* monoclinic Ca6TeO5 (C2/m), missing Te atom: ML-hybrid DFT (HSE06) (remark: further charges may be stable) (+1/0) charge transition level above the VBM 2.41 eV
* rhombohedral Ag3Sn2ClF6 (R-3c), missing F atom: ML-r2SCAN with HSE06 band edges (remark: further charges may be stable) (+1/0) charge transition level above the VBM 2.17 eV
* cubic MgS (Fm-3m), interstitial Li atom: ML-hybrid DFT (HSE06) (remark: further charges may be stable) (+1/0) charge transition level above the VBM 3.77 eV
* orthorhombic Ba2TiS4 (Pnma), interstitial H atom: ML-DD-RSH-CAM (remark: further charges may be stable) (+1/0) charge transition level above the VBM 2.27 eV